| Crystal | Functional | Remark | Elastic modulus (E) [GPa] |
|---|---|---|---|
| non-crystalline germanium zinc tungsten hafnium oxide (Ge0.44Zn0.23W0.19Hf0.14O1.96) | ML-r2SCAN+rVV10 | a learned potential made the glass | 61 |
| amorphous Si65Y35 oxynitride with 50% N | ML-r2SCAN+rVV10 | a learned potential made the glass | 135 |
| non-crystalline Te-Se-As-In (27 at.% Se, 25 at.% As and 13 at.% In, balance Te) | ML-r2SCAN+rVV10 | a learned potential made the glass | 21.4 |
| amorphous Si53Cu47 oxide | ML-r2SCAN+rVV10 | a learned potential made the glass | 63 |